Surrogate-model predictions

| Compound | Space group | System | Theory | Result |
|---|---|---|---|---|
| wurtzite ZnO | P63mc | S on O's site next to Sn on Zn's site | estimated HSE06 | binding energy Eb (energy released on pairing) for (S_O–Sn_Zn)⁺¹ from S_O⁰ + Sn_Zn⁺¹ -0.08 eV |
| β-trisilicon tetranitride | - | substitutional C on the Si site paired with substitutional Na on the Si site | estimated HSE06 | binding energy Eb (energy released on pairing) for n-type limit, EF = Ec -1.79 eV |
| HfSiO4 | I41/amd | Be on Hf's site next to interstitial N | ML-predicted HSE06 | binding energy Eb (energy released on pairing) for neutral pair from neutral constituents 5.97 eV |
| zinc-blende boron monoarsenide | - | substitutional Sr on the B site paired with a C interstitial | surrogate HSE06 | binding energy Eb (energy released on pairing) for (Sr_B–Cᵢ)⁰ from Sr_B⁰ + Cᵢ⁰ 0.83 eV |